crystal  method  remark  n-type SBH [eV]
AlGaN$_{2}$(10$\bar{1}$0) contacted by LaPb$_{3}$  ML-r²SCAN with HSE06 band edges  this method failed a lab check  1.84
InAlAs$_{2}$(001) contacted by FeB$_{4}$  ML-r²SCAN with HSE06 band edges  this method failed a lab check  0.53
InGaAs$_{2}$(110) contacted by LaPt$_{2}$  ML-r²SCAN with HSE06 band edges  this method failed a lab check  -0.11
F-terminated diamond(001) contacted by Nb  ML-r²SCAN with HSE06 band edges  this method failed a lab check  0.73
Ge(110) contacted by Pt$_{5}$Ga$_{3}$  ML-r²SCAN with HSE06 band edges  this method failed a lab check  0.63
Nb5Si3 on SiGe(001)  ML-r²SCAN with HSE06 band edges  this method failed a lab check  0.58
Ti5Te4 on β-Ga2O3(-201)  ML-r²SCAN with HSE06 band edges  this method failed a lab check  -0.29
H-terminated diamond(111) contacted by ErAs  ML-r²SCAN with HSE06 band edges  this method failed a lab check; 4f levels left out  3.90